# Approximate values from a learned model for real and hypothetical materials

compound, symmetry, functional, modulus of elasticity in shear [GPa]
Ca2Ni2TeO6, P-6m2, ML-r2SCAN, 46
Sr2LaSi6, No. 74, ML-r2SCAN, 38
NbPt2, Immm, ML-r2SCAN, 114
Sc12Co3SiSn2Pd6, No. 11, ML-r2SCAN, 44
Mn3Ni3C, No. 227, ML-r2SCAN, 85
LiCa2ScGe2, No. 71, ML-r²SCAN+rVV10, 34
La4Ni3Ir, No. 6, ML-r2SCAN, 15
antimony tetroxide (SbO2), No. 15, ML-r²SCAN+rVV10, 70
K2ZnMnF6, Fm-3m, ML-r²SCAN+U, 34
Li2SnGe2Te4, P3m1, ML-r2SCAN, 19
MnSiSnO4, No. 12, ML-r²SCAN+U, 34
RuRhAlSi, No. 216, ML-r2SCAN, 111
Ca3HfCo7AsN6, No. 1, ML-r2SCAN, 58
CaLa6Co3, No. 11, ML-r2SCAN, 11
Al9In3As4P8, No. 71, ML-r²SCAN+rVV10, 39
Zr3BiPd5, No. 139, ML-r²SCAN+rVV10, 41